Machine-learning estimates, not calculations

FeB-type TiB(101)/rhombohedral KErTe2(0001) junction by estimated r2SCAN+rVV10 (remark: this method failed a lab check: work of separation) => interfacial work of separation 1.04 J m⁻²
L12-ordered CuAu3(110)/hexagonal Hf3Al3C5(0001) junction by estimated r2SCAN+rVV10 => interfacial work of separation 3.05 J m⁻²
tetragonal CrO2(101)/cubic ZrRu(110) junction by estimated r2SCAN+rVV10 => interfacial work of separation 3.85 J m⁻²
hexagonal FeSn(0001)/cubic Laves phase NdMg2(111) junction by estimated r2SCAN+rVV10 => interfacial work of separation 2.65 J m⁻²
P4/mmm CoPt(100) on I4/mmm VNi3(001) by estimated r2SCAN+rVV10 => interfacial work of separation 4.96 J m⁻²
cubic PtSn2(111)/tetragonal LaOF(101) junction by estimated r2SCAN+rVV10 (remark: this method failed a lab check: work of separation) => interfacial work of separation 0.6 J m⁻²
B2 PrCd(100)/rhombohedral Ni3Se2(10-11) junction by estimated r2SCAN+rVV10 => interfacial work of separation 2.59 J m⁻²
rhombohedral Ti2O3(11-20)/hexagonal PrBr3(11-20) junction by estimated r2SCAN+rVV10 (remark: this method failed a lab check: work of separation) => interfacial work of separation 0.51 J m⁻²
face-centered cubic Rh(110)/cubic MgAl2O4(110) junction by estimated r2SCAN+rVV10 (remark: this method failed a lab check: work of separation) => interfacial work of separation 1.43 J m⁻²
hexagonal Mg(10-10)/cubic ErSb(100) junction by estimated r2SCAN+rVV10 => interfacial work of separation 1.09 J m⁻²
Pm-3m ScRh3(100) on F-43m DyNiSb(100) by estimated r2SCAN+rVV10 (remark: this method failed a lab check: work of separation) => interfacial work of separation 3.52 J m⁻²
orthorhombic Nb2C(100)/tetragonal CuAl2(101) junction by estimated r2SCAN+rVV10 => interfacial work of separation 3.77 J m⁻²
TiSi2(001) (Fddd)/CuAu-type NbIr(100) junction by estimated r2SCAN+rVV10 => interfacial work of separation 4.8 J m⁻²
tetragonal Hf3Ge2(110)/orthorhombic ZrSi(001) junction by estimated r2SCAN+rVV10 => interfacial work of separation 3.99 J m⁻²
Pb(111)/LaOCl(001) interface by estimated r2SCAN+rVV10 (remark: this method failed a lab check: a work of adhesion's change between two substrates) => interfacial work of separation 0.29 J m⁻²
hexagonal Pt2B(10-10)/cubic CaSe(100) junction by estimated r2SCAN+rVV10 (remark: this method failed a lab check: work of separation) => interfacial work of separation 0.98 J m⁻²
P63/mmc Be(0001) on Fm-3m SrTe(100) by estimated r2SCAN+rVV10 (remark: this method failed a lab check: work of separation) => interfacial work of separation 0.66 J m⁻²
delafossite PtCoO2(0001)/CrSi2-type NbGe2(0001) junction by estimated r2SCAN+rVV10 => interfacial work of separation 5.71 J m⁻²
post-perovskite CaPtO3(011)/cubic CuBr(100) junction by estimated r2SCAN+rVV10 => interfacial work of separation 0.95 J m⁻²
WC-type ZrTe(10-10)/D0a Cu3Al(021) junction by estimated r2SCAN+rVV10 => interfacial work of separation 0.91 J m⁻²
R-3m HgIn(11-20) on F-43m AlAs(110) by estimated r2SCAN+rVV10 (remark: this method failed a lab check: work of separation) => interfacial work of separation 0.87 J m⁻²
orthorhombic LaScO3(111)/orthorhombic LaLuO3(100) junction by estimated r2SCAN+rVV10 => interfacial work of separation 1.4 J m⁻²
CsCl-type YAg(110)/cubic NiMnSb(110) junction by estimated r2SCAN+rVV10 => interfacial work of separation 2.36 J m⁻²
monoclinic TaSe3(10-2)/cubic Mo3Ga(100) junction by estimated r2SCAN+rVV10 => interfacial work of separation 2.24 J m⁻²